- Ra2IrO5 (Pnma): ML-r2SCAN Pugh's ratio B/G 1.99
- NaLa2TaO6 (P-1): ML-r²SCAN+rVV10 Pugh's ratio B/G 2.10
- TiZnMo2 (Fm-3m): ML-r2SCAN Pugh's ratio B/G 3.19
- ZnH2Cl2 (P4_2/mmc): ML-r²SCAN+rVV10 Pugh's ratio B/G 1.97
- Ra2GaAsO6 (P21/c): ML-r2SCAN Pugh's ratio B/G 2.01
- YEr9Nb2 (Pmmm): ML-r2SCAN Pugh's ratio B/G 1.81
- Ca4La9Si8Pd9Rh5 (P-62m): ML-r2SCAN Pugh's ratio B/G 2.78
- La4V2SiBi52Te6 (P-3m1): ML-r²SCAN+rVV10 Pugh's ratio B/G 1.97
- ordered RbDy2CoSe3.5S0.5 (I4/mmm): ML-r²SCAN+rVV10 Pugh's ratio B/G 1.70
- Y3Ag3Sb4 (I-43d): ML-r²SCAN+rVV10 Pugh's ratio B/G 2.03
- Mg2In2Fe2CuRu (Cmmm): ML-r2SCAN Pugh's ratio B/G 2.07
- NbVFe12S10 (P2/m): ML-r2SCAN Pugh's ratio B/G 1.64
- Mg4RhPt (I422): ML-r2SCAN Pugh's ratio B/G 2.18
- La2Co3NiP4 (P-4m2): ML-r2SCAN Pugh's ratio B/G 1.61
- C40H26K2O8 (C2/c): ML-r²SCAN+rVV10 Pugh's ratio B/G 2.54
- BaRhIrP2 (I-4m2): ML-r2SCAN Pugh's ratio B/G 1.89
- Y3GdO (P4/nmm): ML-r2SCAN Pugh's ratio B/G 1.75
- KHCl2 (I4/mcm): ML-r²SCAN+rVV10 Pugh's ratio B/G 1.76
- CoSnTeAu2 (P-6m2): ML-r2SCAN Pugh's ratio B/G 3.33
- Sr4MgFe2O6Se2 (P-4m2): ML-r2SCAN Pugh's ratio B/G 1.79
- K2HgSnS4 (I-42m): ML-r²SCAN+rVV10 Pugh's ratio B/G 1.83
- KPrCdSe3 (Cmcm): ML-r²SCAN+rVV10 Pugh's ratio B/G 1.92
- CsMoSbO6 (P312): ML-r²SCAN+U Pugh's ratio B/G 2.36
- Hf2W3Al (Cmmm): ML-r2SCAN Pugh's ratio B/G 2.32